Estimates for ideal, clean interfaces

| compound | method | remark | work of separation [J/m²] |
|---|---|---|---|
| tetragonal Mo5Si3 (110)/cubic TiRu (110) stack | estimated r2SCAN+rVV10 | - | 4.5 |
| monoclinic TaSb2 (20-1)/orthorhombic CaAg (111) stack | estimated r2SCAN+rVV10 | - | 1.6 |
| α-Ti2Se (100)/SiO2 (110) [I-42d] stack | estimated r2SCAN+rVV10 | this method failed a lab check: work of separation | 2.3 |
| fcc Cu (111)/cubic LaCd (110) stack | estimated r2SCAN+rVV10 | - | 2.5 |